Estimated by a model fitted to DFT

formula, functional, work of separation [J/m^2]
I4/mcm CoSn2(110)/Pm-3m HoTl(111) interface, surrogate r²SCAN+rVV10, 2.61
Fd-3m YIr2(111)/Fd-3m LaMg2(111) interface, surrogate r²SCAN+rVV10, 3.29